formula  symmetry  case  theory  remark  result
MoAl5 on CdSe(10-10)  -  -  ML-r²SCAN with HSE06 band edges  this method failed a lab check  n-type barrier height -0.25 eV
FeTa2  P4/mmm  (110) surface  ML-BEEF-vdW, on RPBE's structures  -  ΔE_CO* (BEEF-vdW) -2.44 eV
Mn3Te2Ge  Cmmm  -  ML-r²SCAN  without LO-TO splitting  ω_max(Γ) 224 1/cm
Sc3BN  P2_1/m  (10-3) surface  ML-r²SCAN  -  surface energy per unit area 1.47 J/m2